Surrogate-model predictions

| Crystal | Functional | Ideal work of separation [J/m^2] |
|---|---|---|
| Pnma Ni<sub>2</sub>Si (100) deposited on R-3m Bi<sub>4</sub>Se<sub>3</sub> (0001) | surrogate r2SCAN+rVV10 | 1.59 |